These calculated values have been blurred a little, so none is exact.

With the approximate r2SCAN with HSE06 band edges functional, the φBn for TaSi2 on Si(001), with segregated Mg (remark: this method failed its lab check) works out to 0.1 eV.
This section concerns a-Mo0.33Si0.67/Si interface model 4 with Sb_Si in plane 2 (site 1, 4 Si in the first shell), whose dopant segregation energy referenced to the bulk in approximate r2SCAN (VASP, relaxed) is -0.33 eV.
According to approximate HSE06 + SOC, the ΔEc (Zn0.25Cd0.75S0.25Se0.75 relative to CdS0.875Te0.125) for the junction between CdSTe (Te fraction 0.125) and Zn0.25Cd0.75S0.25Se0.75 on a (001) InP substrate equals about 0.1 eV.
For As on Si's site next to P on Si's site in zinc-blende SiGe (F-43m, an ordered alloy) (remark: As_Si–P_Si can rearrange into a lower defect), we find the approximate r2SCAN E_rel (lowest found at r = 5.55 Å, q = +2, zero at the nearest pair) to be about -0.19 eV.
The approximate HSE06 functional places the three-dimensional migration energy for interstitial Cu diffusion in indium(III) oxide (Ia-3, bixbyite, q=+2, unpaired electrons: 1) at about 0.88 eV.
For the unrelaxed work of separation W_sep of the monolayer ZrS2/NbS2 interface, approximate r2SCAN+rVV10 yields 0.18 J m⁻².
Estimated dopant segregation energy referenced to the bulk for Ga for Si in plane 2 (site 1, with 1 Ge and 3 Si as neighbours) at a contact of amorphous Ti0.50(Si,Ge)0.50 on Si0.5Ge0.5, sample 13 (approximate r2SCAN (Ansatz, on VASP's structure)): about 0.1 eV.
Question: For the Li_Ga-V_O associate in β-gallium(III) oxide (C2/m), what is the ε(+2/+1) − Ev in approximate PBE0? Answer: 1.14 eV.
Q: What is the approximate HSE06 E_bind (energy released on pairing) for neutral defects for the N_O-V_Zn associate in IGZO (P2/m, ordered alloy) (remark: the host may rearrange around N_O–v_Zn(0); N_O–v_Zn can rearrange into a lower defect; the host may rearrange around v_Zn(0))? A: 2.45 eV.
